# A fitted model's guesses for known or invented materials

[ML-DFT-HSE06] Mg6Ga3SiAg5S15 (space group I-42m), Mg antisite on the Ga site (Mg_Ga) (remark: further charges may be stable): acceptor ionization energy (-/0) = 0.3 eV
[ML-DFT-HSE06] ordered MoSe0.5S1.5 (space group P3m1), Mo vacancy (V_Mo) (remark: further charges may be stable): acceptor ionization energy (-/0) = 0.5 eV